Estimates for ideal, clean interfaces

- cubic Pd(111)/cubic Cu3Au(111) interface: ML-predicted r2SCAN+rVV10 separation work 3.77 J m-2
- F-43m CuI(110) on Cmcm BaZnOS(010): ML-predicted r2SCAN+rVV10 separation work 0.25 J m-2